# Estimates from a network trained on simulations for possibly hypothetical materials

monoclinic C16H16ClOFe in No. 4 | ML-HSE06 hybrid DFT | predicted VBM–CBM gap 3.53 eV
PbHf0.5Ti0.5O3/CaZr0.75Hf0.25O3 interface, strained to LaAl0.25Sc0.75O3 (001) | an ML model of a dielectric-dependent hybrid with spin–orbit coupling (remark: this method failed a lab check) | conduction band lineup (CaZr0.75Hf0.25O3 measured from PbHf0.5Ti0.5O3) 1.75 eV
orthorhombic BaNb2O6 in No. 60 | ML-r²SCAN+U, with HSE06's ε∞ | low-frequency dielectric constant 19.8
Ta2Si(101) deposited on Cu2CdSiSe4(010) | ML-r²SCAN+rVV10 with HSE06 band edges (remark: this method failed a lab check) | Schottky barrier height for electrons 0.62 eV